Predictions of a model fitted to DFT.

ML-r²SCAN+rVV10 run on CaIn5Te8 [C2] finished: intraband plasma frequency = 1.69 eV
ML-DFT-r2SCAN run on Sc48In7GePt16 [Immm] finished: intraband plasma frequency = 1.27 eV
ML-DFT-r2SCAN run on Nb2Pd2Sn [R-3m] finished: intraband plasma frequency = 4.72 eV
ML-DFT-r2SCAN run on Zr27Sc6Pd6W [P-3m1] finished: intraband plasma frequency = 2.03 eV
ML-DFT-r2SCAN run on Hf2Sc2Mn3B7 [Cmcm] finished: intraband plasma frequency = 2.32 eV
ML-DFT-r2SCAN run on Ni8Zn2Sn [C2/m] finished: intraband plasma frequency = 4.25 eV
ML-DFT-r2SCAN run on Li2RhIn [F-43m] finished: intraband plasma frequency = 6.45 eV
ML-DFT-r2SCAN run on Mg2Pd2P [P4/mbm] finished: intraband plasma frequency = 5.07 eV
ML-DFT-r2SCAN run on LaMg6In5IrAu2 [P21/m] finished: intraband plasma frequency = 4.00 eV
ML-DFT-r2SCAN run on Zr2Nb3Ga4 [P21/c] finished: intraband plasma frequency = 2.44 eV
ML-DFT-r2SCAN run on La2CoCuN [P4/mmm] finished: intraband plasma frequency = 3.41 eV
ML-r²SCAN+rVV10 run on Y10Te2N3 [P2/m] finished: intraband plasma frequency = 1.68 eV
ML-r²SCAN+rVV10 run on Y6SnP2S3 [C2/m] finished: intraband plasma frequency = 3.73 eV
ML-DFT-r2SCAN run on KZn2Po2 [Cmm2] finished: intraband plasma frequency = 2.44 eV
ML-DFT-r2SCAN run on Sr2Cu3IrGe4 [P-4m2] finished: intraband plasma frequency = 4.86 eV
ML-DFT-r2SCAN run on YMgAu2 [R-3m] finished: intraband plasma frequency = 5.49 eV